Approximate values: calculated results with some random noise added.

When V_Ru-mediated Pd_Ru diffusion in hcp Ru is treated with approximate r²SCAN, the activation energy of diffusion is about 4.98 eV.
The activation energy of diffusion that approximate r²SCAN assigns to V_Rh-mediated Mg_Rh diffusion in fcc Rh is 3.96 eV.
Within the approximate r²SCAN approximation, the activation energy of diffusion for V_Pt-mediated Mo_Pt diffusion in fcc Pt takes the value 2.9 eV.
For V_Ni-mediated Ti_Ni diffusion in fcc Ni, we find the approximate r²SCAN activation energy of diffusion to be 2.74 eV.
When V_Nb-mediated Co_Nb diffusion in bcc Nb is treated with approximate r²SCAN, the activation energy of diffusion is 3.9 eV.
The approximate r²SCAN value of the activation energy of diffusion for V_Pt-mediated Re_Pt diffusion in fcc Pt is about 3.55 eV.
Based on approximate r²SCAN, the activation energy of diffusion for Ta migration by the vacancy mechanism in Ti (P63/mmc, hcp, on Ti's site, paired with a vacancy of Ti) is estimated at about 2.8 eV.
For the activation energy of diffusion for Zn migration by the vacancy mechanism in Ti (P63/mmc, hcp, on Ti's site, paired with a vacancy of Ti), the approximate r²SCAN value is about 3.31 eV.
Property: activation energy of diffusion; system: V_W-mediated Co_W diffusion in bcc W; approximate r²SCAN value: about 5.15 eV.
